{"formula": "Ta2Rh9Te", "sg": "P31m", "xc": "ML-r²SCAN", "vF,rms [×10⁵ m/s]": 3.20}
{"formula": "Sc14InSn", "sg": "P4/mmm", "xc": "ML-r²SCAN", "interband contribution to ε2 at 1 eV": 35.8}
{"formula": "Ca3P6Pd8Rh4", "sg": "P42/mnm", "xc": "ML-r²SCAN", "magnetization M [μB per atom]": 0.000}
{"formula": "B2S3 (diboron trisulfide)", "sg": "Cc", "xc": "ML-r²SCAN", "calculated density [g/cc]": 2.64}
{"formula": "Sn4AsSe3", "sg": "I4/mmm", "xc": "ML-r²SCAN+rVV10", "K [GPa]": 58}
{"formula": "C17H16BrNS2", "sg": "P21", "xc": "ML-r²SCAN+rVV10 shifted to the HSE06 gap", "νd": 17.6}
{"formula": "Sn3SiO5", "sg": "P2_1", "xc": "ML-r²SCANh", "estimated minimum direct energy gap [eV]": 2.70}
{"formula": "CuMgAuO4", "sg": "Imma", "xc": "ML-r²SCAN", "hole DOS effective mass [mₑ]": 4.1}
{"formula": "Ca2AuSi3", "sg": "P-6m2", "xc": "ML-r²SCAN", "12 component of the elastic stiffness tensor in Voigt notation [GPa]": 44}
{"formula": "Ag4TiSe4", "sg": "I-42m", "xc": "ML-r²SCAN+rVV10 and r²SCAN", "(k_t²)_max [%]": 1.58}
{"formula": "glassy Mg (3.254 g/cm3)", "xc": "ML-r²SCAN+rVV10", "remark": "a learned potential made the glass; the potential biases the coordination", "mean coordination": 7.3}
{"formula": "SiSnF6", "sg": "C2/m", "xc": "ML-r²SCAN shifted to the HSE06 gap", "ideal PCE at 0.5 μm absorber thickness (direct transitions only) [%]": 0.0}